Machine-learned estimates follow: all values approximate what the named method would give, and none is a calculation or measurement. Some random noise has been added.

With ML-estimated r²SCAN, the best-site segregation energy (interface minus semiconductor interior) for arsenic substituting for Ge located at the Ge(001)/Bi (arsenic type) boundary (remark: an idealized interface) is -0.8 eV.
[ML-estimated r²SCAN] The solute segregation energy (energy with the dopant at its preferred interface site less that with it in the semiconductor) for the TaN/Ge(111) heterointerface hosting interstitial carbon (remark: an idealized interface) is -1.4 eV.
The ML-estimated r²SCAN value of the segregation energy (energy change on moving the dopant from inside the semiconductor to its most stable interface site) for the Ti3Sb (relaxed from COD 1531827)/Si(001) interface with silver at an interstitial site (remark: an idealized interface) is about -2.1 eV.
With ML-estimated r²SCAN, the interface segregation energy for interstitial niobium at the interface of Pd2Si on Ge(111) (remark: an idealized interface) is about -2.8 eV.
The predicted interface segregation energy (referenced to the dopant inside the semiconductor, negative if the best interface site attracts it) for the Hf3Si2 (U3Si2 type)/Si(111) interface with nitrogen occupying one Si site (remark: an idealized interface), using ML-estimated r²SCAN, is -3.1 eV.
Applied to the boron-on-Ge substitution in the interfacial region of a-Sc0.9Si0.1O1.55/Ge(001) (remark: an idealized interface; a learned potential made the glass), ML-estimated r²SCAN gives the bulk-to-interface transfer energy (dopant energy at the best interface site minus that in the semiconductor) as -1.4 eV.
What does ML-estimated r²SCAN give for the segregation energy (negative when the best interface site is more stable than a site inside the semiconductor) of the Fe3Si/Si(111) interface with the manganese interstitial (remark: an idealized interface)? -2.2 eV.
Going by ML-estimated r²SCAN, the segregation energy for a single manganese interstitial at the junction of Nb3Ga (relaxed from COD 1522559) and Si(111) (remark: an idealized interface) should be -3.0 eV.
The dopant segregation energy that ML-estimated r²SCAN assigns to one nitrogen atom in an interstitial position at the interface of Si(001) with an overlayer of Cr (remark: an idealized interface) is about -1.41 eV.
For an interstitial copper atom at the ErSi/SiGe(001) interface (remark: an idealized interface), we find the ML-estimated r²SCAN interface segregation energy (referenced to the dopant inside the semiconductor, negative if the best interface site attracts it) to be about -2.14 eV.
If you need the interfacial segregation energy (energy at the preferred interface site, taking the semiconductor interior as zero) for the hafnium interstitial at an interface site in the Sr/Si(111) stack (remark: an idealized interface), ML-estimated r²SCAN gives -1.7 eV.
For a system consisting of a single antimony atom replacing Ge at the Zn (hcp)/Ge(001) interface (remark: an idealized interface), the ML-estimated r²SCAN dopant segregation energy is about -1.4 eV.
The table lists the ML-estimated r²SCAN segregation energy (negative when the best interface site is more stable than a site inside the semiconductor) for a single tantalum interstitial at the buried interface of VGe2-covered Ge(110) (remark: an idealized interface) as about -2.8 eV.
